Predictions of a model fitted to DFT for known or invented materials.

ML-r2SCAN meta-GGA run on rhombohedral SnInCo₃Se₂ (R3̄m, No. 166) finished: cohesive energy per atom with spin-orbit coupling (SOC) = 3.62 eV/atom
ML-r2SCAN meta-GGA run on Ca2Ru3CoAl4 (P-4m2) finished: plasmonic FOM (−Re ε/Im ε) at 633 nm = 0.32
ML-HSE06 hybrid DFT run on cubic Hf₃Al₂Sr₃O₁₂ (Ia3̄d, No. 230) finished: predicted band gap with SOC = 5.84 eV
ML-r2SCAN+rVV10 run on tetragonal MoSb (P4/nmm, No. 129) finished: reflectivity for light of wavelength 633 nm = 55.2 %
ML-r2SCAN+rVV10 shifted to the HSE06 gap run on tetragonal MgLi₂Cl₄ (I4̄2m, No. 121) finished: n (E ∥ c, λ = 589 nm) = 1.61
ML-r2SCAN meta-GGA run on monoclinic Au₁₀Pd₂Zn₃Hf₂₅ (Cm, No. 8) finished: E = 149 GPa
ML-r2SCAN shifted to the HSE06 gap run on triclinic Tc₂Y₂CaO₈F₆ (P1, No. 1) finished: Abbe no. = 18.7
ML-r2SCAN meta-GGA run on Y4CoCu3 (Pmm2) finished: θ_Debye = 229 K
ML-r2SCAN meta-GGA run on X1-Lu₂SiO₅ finished: max. phononic bandgap width = 216 cm-1
ML-r2SCAN meta-GGA run on orthorhombic Ca₃BCNBr₂ (Pnma, No. 62) finished: stabilisation energy of the hole polaron = 196 meV
ML-r2SCAN+rVV10 shifted to the HSE06 gap run on CsLaMnTe3 (Cmcm) finished: threshold energy for direct absorption of 10 per micrometer = 2.81 eV
ML-r2SCAN meta-GGA run on monoclinic PdAg₃F₇ (Cm, No. 8) finished: bandgap pressure coefficient α_P = -23 meV/GPa
ML-r2SCAN and r2SCAN+rVV10 run on rhombohedral Te₈As₆P₂SeS₃ (R3̄m, No. 166) finished: high-frequency polarizability α_∞ = 85 Å³ per formula unit
ML-r2SCAN meta-GGA run on orthorhombic Ru₂Cr₆V₈Zr (Pmmm, No. 47) finished: Im ε_inter at ħω = 1.5 eV = 32.1
ML-r2SCAN+rVV10 shifted to the HSE06 gap run on C12H19Cl3W2O (P1) finished: long-wavelength index of refraction = 1.90
ML-r2SCAN+rVV10 with HSE06 band edges run on BaTiSi₃O₉(0001) (P6̄c2)/CuI(110) (F4̄3m) interface finished: CBO (film relative to the substrate) = -0.31 eV
ML-r2SCAN+rVV10 run on trigonal Au₆Sn₆Mg₇NaK₃ (P3̄m1, No. 164) finished: mass per unit volume = 6.36 g/cm^3
ML-r2SCAN + spin-orbit coupling run on monoclinic ScGeBO₅ (P2₁/c, No. 14) finished: energy separation of the spin-split valence bands = 0.00 meV
ML-r2SCAN meta-GGA run on cubic Zr₃AuS₆ (Im3̄m, No. 229) finished: visible light transmittance of a 10 nm film = 42.7 %
ML-r2SCAN meta-GGA run on tetragonal Ga₂Ni₉Ta (P4/mmm, No. 123) finished: volume-normalized absorption cross section of a small nanosphere in water (400–700 nm) = 13.6 μm²/μm³
ML-r2SCAN meta-GGA run on tetragonal Ir₂Cu₉Mg (P4/mmm, No. 123) finished: Im ε_inter at ħω = 3 eV = 11.1
ML-r2SCAN+rVV10 run on monoclinic Ra₃Si₂Ag₆SnSe₆S₆ (C2, No. 5) finished: phonon contribution to the Helmholtz free energy (T = 50 K) = 27.4 meV atom⁻¹
ML-r2SCAN+U run on triclinic MoO₅S (P1̄, No. 2) finished: logarithmic volume derivative of the magnetic moment = 0.11
ML-r2SCAN shifted to the HSE06 gap run on Cs2BiF6 (I4/mmm) finished: ideal solar cell efficiency η (thickness L = 0.5 μm, direct absorption) = 0.0 %